Values estimated by a neural network for known or invented materials

glassy LaSiON (19.8 at.% La, 17.6 at.% Si, 58.3 at.% O and 4.4 at.% N)
functional: ML-HSE06
remark: a learned potential made the glass
predicted gap with tail states: 5.00 eV

glassy SiScTiON (15.7 at.% Si, 12 at.% Sc, 9.7 at.% Ti, 50.1 at.% O and 12.5 at.% N)
functional: ML-HSE06
remark: a learned potential made the glass
predicted gap with tail states: 3.50 eV

glassy silicon lanthanum aluminum oxide (La/(Si+La+Al) = 0.29, Al/(Si+La+Al) = 0.11)
functional: ML-HSE06
remark: a learned potential made the glass
predicted gap with tail states: 5.77 eV

glassy S-As-Te (15 at.% As and 13 at.% Te, balance S)
functional: ML-r²SCAN+D3
remark: a learned potential made the glass
predicted gap without tail states: 1.74 eV

glassy Ge-Se-Si (42 at.% Se and 11 at.% Si, balance Ge)
functional: ML-r²SCAN+D3
remark: a learned potential made the glass
predicted gap without tail states: 1.38 eV

glassy lanthanum silicon tantalum magnesium oxide (Si/(La+Si+Ta+Mg) = 0.27, Ta/(La+Si+Ta+Mg) = 0.22, Mg/(La+Si+Ta+Mg) = 0.21)
functional: ML-HSE06
remark: a learned potential made the glass
predicted gap with tail states: 5.34 eV

amorphous La54Ga46 oxynitride with 27% N
functional: ML-r²SCAN
remark: a learned potential made the glass
predicted gap with tail states: 2.70 eV

glassy aluminum tantalum silicon oxide (Si/(Al+Ta+Si) = 0.22, Ta/(Al+Ta+Si) = 0.21)
functional: ML-HSE06
remark: a learned potential made the glass
predicted gap with tail states: 5.07 eV

amorphous Se59Ti41 oxynitride with 12% N
functional: ML-HSE06
remark: a learned potential made the glass
predicted gap with tail states: 3.35 eV

amorphous As29Ge17Al12Se42
functional: ML-HSE06
remark: a learned potential made the glass
predicted gap without tail states: 2.08 eV

amorphous Ge23Al11Te35Se31
functional: ML-HSE06
remark: a learned potential made the glass
predicted gap without tail states: 1.64 eV

glassy S-Si-Te (20 at.% Si and 9 at.% Te, balance S)
functional: ML-HSE06
remark: a learned potential made the glass
predicted gap without tail states: 2.77 eV

glassy silicon lanthanum oxide (La/(Si+La) = 0.49)
functional: ML-HSE06
remark: a learned potential made the glass
predicted gap with tail states: 5.72 eV

glassy Te-Ge-Sb-S (21 at.% Ge, 18 at.% Sb and 5 at.% S, balance Te)
functional: ML-HSE06
remark: a learned potential made the glass
predicted gap without tail states: 1.29 eV

glassy As-Te (49 at.% Te, balance As)
functional: ML-r²SCAN+D3
remark: a learned potential made the glass
predicted gap without tail states: 1.03 eV

glassy Se-Bi (15 at.% Bi, balance Se)
functional: ML-HSE06
remark: a learned potential made the glass
predicted gap without tail states: 1.69 eV

glassy Te-S (36 at.% S, balance Te)
functional: ML-HSE06
remark: a learned potential made the glass
predicted gap without tail states: 1.31 eV

glassy germanium yttrium oxide (Ge0.94Y0.06O1.97)
functional: ML-r²SCAN
remark: a learned potential made the glass
predicted gap with tail states: 3.70 eV

amorphous Ge20Ga14S66
functional: ML-HSE06
remark: a learned potential made the glass
predicted gap without tail states: 2.82 eV

glassy aluminum strontium titanium silicon oxide (Sr/(Al+Sr+Ti+Si) = 0.38, Ti/(Al+Sr+Ti+Si) = 0.12, Si/(Al+Sr+Ti+Si) = 0.11)
functional: ML-r²SCAN
remark: a learned potential made the glass
predicted gap with tail states: 3.69 eV

amorphous Si65Mg30Y5 oxide
functional: ML-HSE06
remark: a learned potential made the glass
predicted gap with tail states: 5.59 eV

glassy S-Te-As (21 at.% Te and 14 at.% As, balance S)
functional: ML-r²SCAN+D3
remark: a learned potential made the glass
predicted gap without tail states: 1.47 eV

amorphous S45Al41Sc14 oxynitride with 30% N
functional: ML-r²SCAN
remark: a learned potential made the glass
predicted gap with tail states: 2.98 eV

amorphous Al57Si39Ta4 oxynitride with 15% N
functional: ML-r²SCAN
remark: a learned potential made the glass
predicted gap with tail states: 3.54 eV

glassy TaSiYON (12.5 at.% Ta, 12.2 at.% Si, 11.1 at.% Y, 48.2 at.% O and 16.1 at.% N)
functional: ML-HSE06
remark: a learned potential made the glass
predicted gap with tail states: 3.85 eV

glassy aluminum scandium silicon oxide (Sc/(Al+Sc+Si) = 0.33, Si/(Al+Sc+Si) = 0.2)
functional: ML-HSE06
remark: a learned potential made the glass
predicted gap with tail states: 5.47 eV

glassy silicon strontium tantalum oxide (Sr/(Si+Sr+Ta) = 0.27, Ta/(Si+Sr+Ta) = 0.23)
functional: ML-r²SCAN
remark: a learned potential made the glass
predicted gap with tail states: 4.06 eV

glassy Se-As-Ga (35 at.% As and 17 at.% Ga, balance Se)
functional: ML-HSE06
remark: a learned potential made the glass
predicted gap without tail states: 2.03 eV

glassy Si-Se-Ga-S (35 at.% Se, 16 at.% Ga and 12 at.% S, balance Si)
functional: ML-HSE06
remark: a learned potential made the glass
predicted gap without tail states: 2.31 eV

glassy Ge-Te-Si (36 at.% Te and 18 at.% Si, balance Ge)
functional: ML-HSE06
remark: a learned potential made the glass
predicted gap without tail states: 1.40 eV

glassy S-As-Si (6 at.% As and 5 at.% Si, balance S)
functional: ML-HSE06
remark: a learned potential made the glass
predicted gap without tail states: 3.24 eV

glassy GeYON (34.2 at.% Ge, 2.6 at.% Y, 44.9 at.% O and 18.3 at.% N)
functional: ML-HSE06
remark: a learned potential made the glass
predicted gap with tail states: 3.52 eV